At the ML-r²SCAN+rVV10 level, Ag(111) on Pd2Si(10−11) (Fe2P structure) (remark: this method failed a lab check) shows a W_sep of 2.2 J m-2.
At the ML-r2SCAN level, MnAu6Zn (Fm-3m) shows an estimated band gap E_g of 0.0 eV.
According to ML-r2SCAN, the (111) surface plane of Sr2Lu2O5 (Pnma, orthorhombic) has an ionization potential (IP) of 4.1 eV.
According to ML-r2SCAN, Hf5NbRu6 (Immm) has an estimated band gap E_g of 0.0 eV.
According to ML-r2SCAN, the (010) surface plane of V2Al5Ge5 (Cmcm, orthorhombic) has a surface energy σ of 1.1 J m-2.
According to ML-HSE06, Sr3CrWO8 (P-1, triclinic) has an estimated band gap E_g of 2.0 eV.
According to ML-r2SCAN, Mn2ScO6 (Pmm2, orthorhombic) has a shear modulus G of 84 GPa.
At the ML-HSE06 level, Li2Mg2(SO4)3 (P213) (remark: without LO-TO splitting) shows a highest-frequency Γ mode without LO–TO splitting of 1283 cm-1.
According to ML-r²SCAN+rVV10, an isolated La solute atom in As (arsenic) (R-3m, rhombohedral) has a solution enthalpy referenced to the pure solute element of -1.1 eV.
According to ML-r²SCAN+rVV10, Al/Sr-doped B2O3 glass (8 cation % Al and 7 cation % Sr) (remark: a learned potential made the glass) has a formation energy per atom (E_form) of -2.7 eV/atom.
At the ML-r²SCAN+rVV10 with HSE06 band edges level, Pca21 ZrO2(100) on I-42d AgAlSe2(110) shows a ΔE_v (ZrO2 relative to AgAlSe2) of -2.8 eV.
According to ML-r2SCAN, the (010) surface plane of ScPtAs (Pnc2, orthorhombic) has a surface energy σ of 1.4 J m-2.